# Output of a DFT surrogate for real and hypothetical materials

According to ML-r²SCAN, a neutral oxygen vacancy in YBO3 (R-3c, no. 167) (O-rich conditions) has an E_form of 6.8 eV. At the ML-r²SCAN level, Si-La-Y-O glass (cation ratio Si:La:Y = 54:31:15) (remark: a learned potential made the glass) shows an energy of formation of -3.3 eV/atom. At the ML-r²SCAN level, MgLa2BaO5(1 0 2) surface (I4/mcm, no. 140) shows a γ_surf of 1.0 J/m^2. At the ML-HSE level, SnZr2O5 (Pca2_1, no. 29) shows an estimated E_g of 2.8 eV. At the ML-r2SCAN with HSE06's shift level, Hf-doped SrO glass (15 cation % Hf) (remark: a learned potential made the glass; this method failed a lab check) shows an estimated Tauc bandgap E_g of 4.2 eV. According to ML-r2SCAN+rVV10, Ti16.2Hf12.7Y10.7O33.9N26.6 glass (remark: a learned potential made the glass) has a ρ of 6.4 g/cc. According to ML-r²SCAN, amorphous ZrO2 with a crystalline NbTaN2 metal gate (remark: a learned potential made the glass; this method failed a lab check) has an effective work function of 3.9 eV. According to ML-r²SCAN, SnTi3Hf2O12 (R-3m, no. 166) has a conduction-band effective mass of 2.2 m_0. At the ML model of a dielectric-dependent hybrid + spin-orbit coupling level, the Ba0.5Pb0.5Hf0.25Ti0.75O3–PbSn0.25Ti0.75O3 heterointerface (substrate: SrTiO3(001)) (remark: this method failed a lab check) shows a barrier height for electrons going from Ba0.5Pb0.5Hf0.25Ti0.75O3 to PbSn0.25Ti0.75O3 of 0.1 eV. At the ML-r2SCAN with HSE06 band edges level, interstitial Nb in AgPS (Pnma) (in the growth that favours it most) (remark: further charges may be stable) shows a ΔH_f (E_F = E_VBM + E_g/2) of 4.0 eV. According to ML-HSE06 + spin-orbit coupling, In0.5Ga0.5As/In0.25Ga0.75As0.9375Sb0.0625 on GaAs(110) (remark: this method failed a lab check) has a barrier height for electrons going from In0.5Ga0.5As to In0.25Ga0.75As0.9375Sb0.0625 of 0.1 eV. At the ML-HSE06 on a learned potential's paths level, Sn migration by the interstitial mechanism in SnO2 (P3221) (charge: 2, path: the easiest) shows a barrier height for migration of 1.0 eV.